# A fitted model's guesses for materials that may not exist (not first-principles results)

With ML-r²SCAN, we obtain for Hf2RhZn (Fm-3m) an Im ε_inter at ħω = 0.5 eV of 51.

Calculations on Mg3GaAg8Au8 (C2/c) with ML-r²SCAN yield an Im ε_inter at ħω = 0.5 eV of 130.

Calculations on Y4Ru2Cu (R-3m) with ML-r²SCAN yield an Im ε_inter at ħω = 0.5 eV of 48.

Calculations on CaLaMgAl (F-43m) with ML-r²SCAN yield an Im ε_inter at ħω = 0.5 eV of 48.

With ML-r²SCAN, we obtain for Y6TaN4 (P4/mmm) an Im ε_inter at ħω = 0.5 eV of 34.4.

With ML-r²SCAN, we obtain for SrSc3CrGaSiC (Amm2) an Im ε_inter at ħω = 0.5 eV of 20.3.

With ML-r²SCAN, we obtain for SrCa3Cu4 (P4/mmm) an Im ε_inter at ħω = 0.5 eV of 20.2.

Calculations on BaSr3Pd (Pm-3m) with ML-r²SCAN yield an Im ε_inter at ħω = 0.5 eV of 38.0.